Surrogate-model predictions

| Formula | Theory | Remark | Ideal work of separation (W_sep) [J/m²] |
|---|---|---|---|
| ZnWO₄(010) grown on ScAlO₃(100) | ML-predicted r²SCAN+rVV10 | - | 1.3 |
| HfRu(100) grown on CdZnTe₂(001) [zincblende (100)] | ML-predicted r²SCAN+rVV10 | this method failed a lab check: work of separation | 2.1 |